Estimates for ideal, clean interfaces

AgCoO2(10-10) [P6_3/mmc] with a Pt2Si(100) [I4/mmm] overlayer | surrogate r2SCAN+rVV10 (remark: this method failed a lab check: work of separation) | work of separation: 1.96 J/m²